ML estimates for real and hypothetical materials (not first-principles results).

[ML-r²SCAN shifted to the HSE06 gap] Na3LaU2N6 in C2/m: ideal solar cell efficiency for a 0.5 μm thick absorber with direct absorption only = 7 %